Machine-learning estimates, not calculations

compound	functional	remark	result
orthorhombic platinum silicide (011) covered by orthorhombic dinickel silicide (100)	ML-predicted r2SCAN+rVV10	-	work of separation (WoS) 3.13 J m⁻²
magnesium(0001) on top of strontium oxide (110) (rock salt structure)	ML-predicted r2SCAN+rVV10	this method failed a lab check: a work of adhesion's change between two substrates	interfacial cleavage energy 1.34 J m⁻²
cubic ytterbium(111) covered by cubic iridium(111)	ML-predicted r2SCAN+rVV10	-	work of separation (WoS) 3.78 J m⁻²
orthorhombic lead bromide (100) covered by trigonal zirconium ditelluride (0001)	ML-predicted r2SCAN+rVV10	this method failed a lab check: work of separation	work of separation (WoS) 0.15 J m⁻²
hexagonal Ta2AlC(0001) covered by orthorhombic nickel monosilicide (001)	ML-predicted r2SCAN+rVV10	-	work of separation (WoS) 4.5 J m⁻²
cubic lanthanum monotelluride (100) covered by orthorhombic zirconium disilicide (010)	ML-predicted r2SCAN+rVV10	-	work of separation (WoS) 1.95 J m⁻²
rhombohedral Bi3Se4(0001) covered by hexagonal CoSn(0001)	ML-predicted r2SCAN+rVV10	-	work of separation (WoS) 1.58 J m⁻²
cubic LaRh2(100) covered by hexagonal zirconium monotelluride (10-10)	ML-predicted r2SCAN+rVV10	-	work of separation (WoS) 1.9 J m⁻²
Pm-3m YMg(110) on I41/amd ScVO4(101)	ML-predicted r2SCAN+rVV10	this method failed a lab check: work of separation	work of separation (WoS) 2.17 J m⁻²
orthorhombic cobalt sulfarsenide (120) covered by trigonal silver subfluoride (10-10)	ML-predicted r2SCAN+rVV10	this method failed a lab check: work of separation	work of separation (WoS) 0.97 J m⁻²
orthorhombic bismuth metasilicate (100) covered by cubic copper(100)	ML-predicted r2SCAN+rVV10	this method failed a lab check: work of separation	work of separation (WoS) 1.33 J m⁻²
cubic ZrRu(100) covered by orthorhombic hafnium monosilicide (001)	ML-predicted r2SCAN+rVV10	-	work of separation (WoS) 4.63 J m⁻²
rhombohedral bismuth ferrite (11-20) covered by tantalum nitride (11-20) (P-6m2)	ML-predicted r2SCAN+rVV10	this method failed a lab check: work of separation	work of separation (WoS) 3.12 J m⁻²
C2/c Ta6S(001) on R-3m PtCoO2(0001)	ML-predicted r2SCAN+rVV10	-	work of separation (WoS) 7.32 J m⁻²
orthorhombic iron carbide (110) covered by cubic ZrMo2(111)	ML-predicted r2SCAN+rVV10	-	work of separation (WoS) 4.79 J m⁻²
tetragonal Cu2HgSiTe4(001) covered by cubic TaIr3(100)	ML-predicted r2SCAN+rVV10	this method failed a lab check: work of separation	work of separation (WoS) 2.95 J m⁻²
orthorhombic Sr2Sn(001) covered by tetragonal tantalum borate (110)	ML-predicted r2SCAN+rVV10	-	work of separation (WoS) 1.03 J m⁻²
palladium(111) on top of silica(111) (α-cristobalite structure)	ML-predicted r2SCAN+rVV10	this method failed a lab check: a work of adhesion's change between two substrates	interfacial cleavage energy 0.78 J m⁻²
monoclinic Pt5Se4(001) covered by hexagonal titanium(0001)	ML-predicted r2SCAN+rVV10	-	work of separation (WoS) 3.49 J m⁻²
orthorhombic nickel monoboride (010) covered by tetragonal diplatinum silicide (112)	ML-predicted r2SCAN+rVV10	-	work of separation (WoS) 2.71 J m⁻²
I4/mmm MoSi2(001) on Fm-3m Th(111)	ML-predicted r2SCAN+rVV10	-	work of separation (WoS) 3.54 J m⁻²
orthorhombic niobium monoboride (001) covered by cubic gold(110)	ML-predicted r2SCAN+rVV10	-	work of separation (WoS) 3.21 J m⁻²
tetragonal copper gallium diselenide (110) covered by orthorhombic calcium zirconate (001)	ML-predicted r2SCAN+rVV10	-	work of separation (WoS) 0.98 J m⁻²
tetragonal nickel fluoride (110) covered by cubic AuZn(110)	ML-predicted r2SCAN+rVV10	this method failed a lab check: work of separation	work of separation (WoS) 0.71 J m⁻²